Task: estimate the ML-DFT-r2SCAN result for RbAsSe2 in R-3m, no. 166.
Answer: electronic permittivity 9.4